Estimated by a model fitted to DFT

Within ML-r2SCAN, mobile interstitial Mo [+2] in GeO2 (rutile) is found to have an activation energy for migration of 1.81 eV.